Estimated by a model fitted to DFT

4H-SiC in P63mc, Zn on the Si sublattice next to the C_Si substitutional defect
functional: ML-predicted HSE06
pair binding energy at total charge -1: 0.33 eV